ML-DFT-r2SCAN predicts that a Cu3La/a-HfSiO4 stack, with 4.5 O/nm² at the interface (remark: a learned potential made the glass) has an ideal work of separation with unrelaxed surfaces of 2.2 J m⁻².
ML-DFT-r2SCAN predicts that a Lu3Al/a-ZrO2 stack, with 7 O/nm² at the interface (remark: a learned potential made the glass) has an ideal work of separation with unrelaxed surfaces of 4.3 J m⁻².